crystal  functional  remark  density [g/cm³]
Ti0.66Ge0.34Ox glass  ML-r2SCAN+rVV10  a learned potential made the glass  3.9
amorphous As53Sb8Bi39  ML-r2SCAN+rVV10  a learned potential made the glass  6.7
Al0.85P0.15Ox glass  ML-r2SCAN+rVV10  a learned potential made the glass  3.0
non-crystalline Co0.54Si0.2Al0.17Zr0.09  ML-DFT-r2SCAN  a learned potential made the glass  6.7
amorphous Si64In16La15K5 oxide  ML-r2SCAN+rVV10  a learned potential made the glass  3.7
amorphous Mg63Ge37  ML-DFT-r2SCAN  a learned potential made the glass  3.1
Al0.73La0.24Ta0.03O1.53 glass  ML-r2SCAN+rVV10  a learned potential made the glass  4.3
S0.77Se0.12Sb0.11 glass  ML-r2SCAN+rVV10  a learned potential made the glass  2.8
non-crystalline Ca0.78B0.22  ML-DFT-r2SCAN  a learned potential made the glass  2.0
Sn0.76W0.14In0.1Ox glass  ML-r2SCAN+rVV10  a learned potential made the glass  6.6
non-crystalline Nb0.89B0.07Hf0.04  ML-DFT-r2SCAN  a learned potential made the glass  8.4
Ta0.75P0.25Ox glass  ML-r2SCAN+rVV10  a learned potential made the glass  6.1
Te0.51Mg0.43Ti0.06O1.57 glass  ML-r2SCAN+rVV10  a learned potential made the glass  4.8
S0.83Te0.17 glass  ML-r2SCAN+rVV10  a learned potential made the glass  2.8
Si0.82B0.12Zr0.06Ox glass  ML-r2SCAN+rVV10  a learned potential made the glass  2.3
amorphous Ga4Se74Te22  ML-r2SCAN+rVV10  a learned potential made the glass  4.7